Machine-learning estimates, not calculations

surrogate r2SCAN+rVV10 run on C2/m Sr2Ru3O10(10-1) covered by Pm-3m TiRu(100) finished: ideal work of separation = 6.76 J m-2
surrogate r2SCAN+rVV10 run on P6/mmm YGa2(0001) covered by Fd-3m ZrMo2(110) finished: ideal work of separation = 3.5 J m-2
surrogate r2SCAN+rVV10 run on I4/mmm potassium uranate (001) covered by Fd-3m zinc gallate (110) finished: ideal work of separation = 0.81 J m-2
surrogate r2SCAN+rVV10 run on P4/mmm thallium tetrafluoroaluminate (001) covered by Fd-3m bismuth ruthenate (100) (remark: this method failed a lab check: work of separation) finished: ideal work of separation = 0.9 J m-2
surrogate r2SCAN+rVV10 run on Fm-3m NdSe(100) on P63mc BeO(10-10) (remark: this method failed a lab check: work of separation) finished: ideal work of separation = 1.19 J m-2
surrogate r2SCAN+rVV10 run on Fm-3m magnesium selenide (100) covered by Fm-3m sodium bromide (100) finished: ideal work of separation = 0.23 J m-2
surrogate r2SCAN+rVV10 run on Imm2 SrSi6N8(010) covered by Fm-3m copper(100) (remark: this method failed a lab check: work of separation) finished: ideal work of separation = 1.98 J m-2
surrogate r2SCAN+rVV10 run on P4/mbm rubidium tetrafluoroaluminate (100) covered by Pnma dinickel silicide (001) (remark: this method failed a lab check: work of separation) finished: ideal work of separation = 0.48 J m-2
surrogate r2SCAN+rVV10 run on Fm-3m palladium(111) covered by I41md niobium arsenide (001) finished: ideal work of separation = 5.11 J m-2
surrogate r2SCAN+rVV10 run on P-3m1 BaMg2Sb2(0001) covered by Pnma barium bromide (001) finished: ideal work of separation = 0.7 J m-2
surrogate r2SCAN+rVV10 run on Fm-3m Co2MnSi(110) covered by P4/mmm titanium aluminide (110) finished: ideal work of separation = 3.85 J m-2
surrogate r2SCAN+rVV10 run on P63/mmc lithium peroxide (11-20) covered by Fm-3m potassium chloride (110) finished: ideal work of separation = 0.66 J m-2
surrogate r2SCAN+rVV10 run on C2/m Pt3Si(11-1) covered by Fm-3m rhodium(111) finished: ideal work of separation = 4.27 J m-2
surrogate r2SCAN+rVV10 run on F-43m gallium phosphide (110) covered by F-43m gallium nitride (110) finished: ideal work of separation = 1.71 J m-2
surrogate r2SCAN+rVV10 run on P4/nmm bismuth oxychloride (001) covered by I-4 CZTS(100) finished: ideal work of separation = 0.25 J m-2
surrogate r2SCAN+rVV10 run on Pd(001) on Pd2Si(10−11) (Fe2P structure) (remark: this method has passed no lab check, and failed one on pairs that react) finished: ideal work of separation = 3.49 J m-2
surrogate r2SCAN+rVV10 run on Pm-3m barium zirconate (110) covered by I-42d zinc germanium arsenide (101) finished: ideal work of separation = 0.8 J m-2
surrogate r2SCAN+rVV10 run on Fm-3m cobalt(111) covered by C2/m tantalum diarsenide (10-1) finished: ideal work of separation = 2.52 J m-2
surrogate r2SCAN+rVV10 run on R-3m sodium bifluoride (01-12) covered by P63/mmc magnesium(10-10) (remark: this method failed a lab check: work of separation) finished: ideal work of separation = 0.44 J m-2
surrogate r2SCAN+rVV10 run on I4/m Nb5Se4(110) covered by I4/mmm hafnium dihydride (101) finished: ideal work of separation = 1.46 J m-2
surrogate r2SCAN+rVV10 run on P4/nmm zirconium monosulfide (001) covered by P-3m1 Sb2Te(0001) finished: ideal work of separation = 0.45 J m-2
surrogate r2SCAN+rVV10 run on Fd-3m ZrW2(110) covered by Fd-3m TiW(110) [bcc (110)] finished: ideal work of separation = 4.85 J m-2
surrogate r2SCAN+rVV10 run on I-42m Cu2CdSiTe4(103) covered by P-3m1 tantalum hemicarbide (01-11) (remark: this method failed a lab check: work of separation) finished: ideal work of separation = 1.98 J m-2
surrogate r2SCAN+rVV10 run on Im-3m Cr(100) on P42/mnm TiO2(100) (remark: this method failed a lab check: work of separation) finished: ideal work of separation = 1.76 J m-2
surrogate r2SCAN+rVV10 run on Fm-3m sodium iodide (110) covered by I41/amd tin(100) (remark: this method failed a lab check: work of separation) finished: ideal work of separation = 0.29 J m-2
surrogate r2SCAN+rVV10 run on Fm-3m SrS(100) on I4/mmm Na4OI2(001) finished: ideal work of separation = 0.22 J m-2
surrogate r2SCAN+rVV10 run on Fm-3m Rh2P(110) on Fm-3m Tl2PtCl6(110) (remark: this method failed a lab check: work of separation) finished: ideal work of separation = 0.78 J m-2
surrogate r2SCAN+rVV10 run on I222 Ag2BaSnS4(001) on P21/c La2SiO5(100) finished: ideal work of separation = 0.7 J m-2
surrogate r2SCAN+rVV10 run on P63/mmc potassium bismuthide (0001) covered by R3c BiAlO3(11-20) finished: ideal work of separation = 0.91 J m-2
surrogate r2SCAN+rVV10 run on Sn(100) on La2SiO5(−101) (X1 oxyorthosilicate structure) (remark: this method failed a lab check: a work of adhesion's change between two substrates) finished: ideal work of separation = 0.52 J m-2
surrogate r2SCAN+rVV10 run on Pna21 cadmium diphosphide (010) covered by R-3 barium hexafluorostannate (10-10) finished: ideal work of separation = 0.27 J m-2
surrogate r2SCAN+rVV10 run on P-3m1 hafnium diselenide (0001) covered by Fm-3m iridium(111) (remark: this method failed a lab check: work of separation) finished: ideal work of separation = 1.08 J m-2